glassy aluminum scandium oxynitride (Al0.66Sc0.34O1.265N0.156) by an ML model of a learned potential => ρ_mass 3.27 g/cm3
amorphous Y56Sb19Mg13Sr12 oxide by an ML model of a learned potential => ρ_mass 4.68 g/cm3
glassy silicon tantalum aluminum oxynitride (Si0.52Ta0.43Al0.05O1.211N0.652) by an ML model of a learned potential => ρ_mass 5.01 g/cm3
glassy Si0.79Y0.21O1.9 by an ML model of a learned potential => ρ_mass 2.77 g/cm3